Machine-learning estimates, not calculations

{"formula": "YCu₅(0001) (P6/mmm)/VTc(111) (Pm3̄m)", "xc": "ML-estimated r²SCAN+rVV10", "work of interfacial separation [J m⁻²]": 3.54}
{"formula": "HfRu(111) (Pm3̄m)/K₂PdCl₄(111) (P4/mmm)", "xc": "ML-estimated r²SCAN+rVV10", "remark": "this method failed a lab check: work of separation", "work of interfacial separation [J m⁻²]": 2.06}
{"formula": "FeAl₆(111) (Cmcm)/Cu(111) (Fm3̄m)", "xc": "ML-estimated r²SCAN+rVV10", "work of interfacial separation [J m⁻²]": 2.94}
{"formula": "Fm-3m HgF2(111) on P-31m SrSb2O6(11-20)", "xc": "ML-estimated r²SCAN+rVV10", "work of interfacial separation [J m⁻²]": 1.82}
{"formula": "Ni₃Si(111) (Pm3̄m)/ScRh₃(111) (Pm3̄m)", "xc": "ML-estimated r²SCAN+rVV10", "work of interfacial separation [J m⁻²]": 4.1}
{"formula": "RhTe(101̄0) (P6₃/mmc)/Fe₃O₄(110) (Fd3̄m)", "xc": "ML-estimated r²SCAN+rVV10", "work of interfacial separation [J m⁻²]": 1.88}
{"formula": "Co₂FeAl(100) (Fm3̄m)/Zr₅Te₄(100) (I4/m)", "xc": "ML-estimated r²SCAN+rVV10", "work of interfacial separation [J m⁻²]": 2.42}
{"formula": "Ibam Ti6Ge5(010) on Fd-3m C(100)", "xc": "ML-estimated r²SCAN+rVV10", "remark": "this method failed a lab check: work of separation", "work of interfacial separation [J m⁻²]": 3.65}